Surrogate-model predictions

At the estimated r2SCAN+rVV10 level, HoS(100) (Fm3̄m) on a BiInO₃(100) (Pna2₁) substrate (remark: this method failed a lab check: work of separation) shows a work of separation of 2.02 J/m².
According to estimated r2SCAN+rVV10, SrF₂(110) (Fm3̄m) on a BaPbO₃(001) (Imma) substrate has a work of separation of 0.82 J/m².
At the estimated r2SCAN+rVV10 level, Pm-3m BaZrO3(100) on P4/nmm BiOF(001) shows a work of separation of 0.83 J/m².
According to estimated r2SCAN+rVV10, SrAg₅(112̄1) (P6/mmm) on a GdTaO₄(001) (P2/c) substrate (remark: this method failed a lab check: work of separation) has a work of separation of 1.07 J/m².
At the estimated r2SCAN+rVV10 level, LaZn(100) (Pm3̄m) on a PtGe(011) (Pnma) substrate shows a work of separation of 2.75 J/m².
At the estimated r2SCAN+rVV10 level, In₄Te₃(010) (Pnnm) on a GaSb(110) (F4̄3m) substrate shows a work of separation of 0.47 J/m².
According to estimated r2SCAN+rVV10, the KBr(110)/Cu(001) interface (remark: this method failed a lab check: a work of adhesion's change between two substrates) has a work of separation of 0.49 J/m².
At the estimated r2SCAN+rVV10 level, CuSe₂(101) (Pnnm) on an AlB₂(101̄2) (P6/mmm) substrate shows a work of separation of 1.54 J/m².